{"formula": "Lu4Zr3O12", "sg": "P-1", "xc": "ML-r2SCAN meta-GGA", "effective LO phonon energy ħω_LO [meV]": 71.8}